Predictions of a model fitted to DFT for materials that may not exist (not first-principles results):

ML-r²SCAN+rVV10 predicts that the (001) surface plane of C26H26O2N10Fe14 (space group P-1) has an ionization potential (IP) of 4.14 eV. ML-r2SCAN predicts that the (10-1) surface of CaSc2Se3O (space group C2/c) has an ionization potential (IP) of 5.59 eV.